Surrogate-model predictions

cubic diamond (carbon), interstitial Co neighboring a substitutional B impurity by ML-estimated DFT-HSE06 => binding energy (positive if they attract) (Fermi level at the conduction band's bottom) 0.02 eV
zinc-blende AlAs (F-43m), Ba on Al's site next to Ga on Al's site by ML-estimated DFT-HSE06 => binding energy (positive if they attract) (Ba_Al(-1) + Ga_Al(0) → Ba_Al–Ga_Al(-1)) 0.08 eV
beta-Ga2O3 (C2/m), Br on O's site next to interstitial O by estimated DFT-HSE06 => binding energy (positive if they attract) (between neutral defects) 1.44 eV
rutile tin dioxide (P4$_2$/mnm, tetragonal), interstitial H neighboring a Cd substitutional on Sn by estimated DFT-HSE06 (remark: shallow levels aren't counted) => transition level above valence band (+1/0) 0.51 eV
4H-SiC (P63mc), B on Si's site next to interstitial F by ML-DFT-HSE06 => binding energy (positive if they attract) (B_Si(-1) + F_i(+1) → B_Si–F_i(0)) 1.92 eV
monoclinic zirconia, P substitutional on O neighboring a Mg substitutional on Zr by ML-predicted DFT-HSE06 => binding energy (positive if they attract) (Fermi level at the host's own trapped hole's level) 1.97 eV
MgO (Fm-3m), vacancy of Mg next to a vacancy of Mg by estimated DFT-HSE06 => binding energy (positive if they attract) (v_Mg(0) + v_Mg(+1) → v_Mg–v_Mg(+1)) 1.45 eV
bixbyite scandium oxide, migration of the Nb$_{\mathrm{Sc}}$–V$_{\mathrm{Sc}}$ pair, 1- charge state by surrogate DFT-r2SCAN => migration barrier 3.31 eV
HZO (Pc, monoclinic), interstitial Cr neighboring a C substitutional on Hf, an ordered alloy by ML-predicted DFT-HSE06 => binding energy (positive if they attract) (C_Hf(0) + Cr_i(+3) → C_Hf–Cr_i(+3)) 2.23 eV
zinc-blende GaP (F-43m), F on P's site next to a vacancy of P by ML-predicted DFT-HSE06 => binding energy (positive if they attract) (F_P(+1) + v_P(+1) → F_P–v_P(+2)) 0.52 eV
bixbyite indium oxide, Y substitutional on In neighboring a Ga substitutional on In by ML-estimated DFT-HSE06 (remark: shallow levels aren't counted) => transition level above valence band (+1/0) 0.34 eV
α-Al2O3 (R-3c), Na on Al's site next to S on O's site by ML-estimated DFT-HSE06 (remark: shallow levels aren't counted) => transition level above valence band (0/-1) 2.75 eV
monoclinic hafnium oxide, S substitutional on O neighboring a B substitutional on Hf by surrogate DFT-HSE06 => binding energy (positive if they attract) (B_Hf(-3) + S_O(0) → B_Hf–S_O(-3)) 1.8 eV
alpha-quartz silica, O self-interstitial neighboring a Se substitutional on O by ML-DFT-HSE06 => binding energy (positive if they attract) (Se_O(+1) + O_i(+1) → Se_O–O_i(+2)) 2.94 eV
ZnSe (F-43m), Sn migration by the vacancy mechanism, zinc-blende, on Zn's site, paired with a vacancy of Zn, charge -2 by ML-estimated DFT-HSE06 => migration barrier 1.65 eV
wurtzite beryllium oxide (P6$_3$mc, hexagonal), Ti substitutional on Be neighboring a Ga substitutional on O by ML-DFT-HSE06 => binding energy (positive if they attract) (Ga_O(-3) + Ti_Be(0) → Ga_O–Ti_Be(-3)) 1.96 eV
beta-silicon nitride, interstitial Fe neighboring an O substitutional on N by ML-DFT-HSE06 (remark: shallow levels aren't counted) => transition level above valence band (+1/0) 3.29 eV
SiGe (F-43m), Fe migration by the interstitial mechanism, ordered zinc-blende, charge +3 by ML-estimated DFT-HSE06 => migration barrier 0.95 eV
CuAu-type InGaAs$_2$, interstitial Fe neighboring an As vacancy, an ordered alloy by ML-DFT-HSE06 => binding energy (positive if they attract) (between neutral defects) 0.68 eV
rhombohedral lanthanum aluminate, interstitial Mo diffusion, 2+ charge state by estimated DFT-r2SCAN => migration barrier 1.58 eV
wurtzite ZnO (P63mc), Ca on Zn's site next to Se on O's site by ML-predicted DFT-HSE06 => binding energy (positive if they attract) (Ca_Zn(0) + Se_O(+2) + h⁺ → Ca_Zn–Se_O(+3)) 0.18 eV
wurtzite gallium nitride (P6$_3$mc, hexagonal), N self-interstitial neighboring interstitial F by ML-predicted DFT-HSE06 => binding energy (positive if they attract) (F_i(-1) + N_i(0) → F_i–N_i(-1)) 0.58 eV
calcium fluoride (Fm$\bar{3}$m, cubic), Ti substitutional on Ca neighboring a C substitutional on F by ML-DFT-HSE06 => binding energy (positive if they attract) (C_F(-1) + Ti_Ca(+1) → C_F–Ti_Ca(0)) 2.85 eV
diamond cubic silicon (Fd$\bar{3}$m, cubic), substitutional Zn impurity neighboring a substitutional I impurity by ML-DFT-HSE06 (remark: shallow levels aren't counted) => transition level above valence band (+1/0) 0.95 eV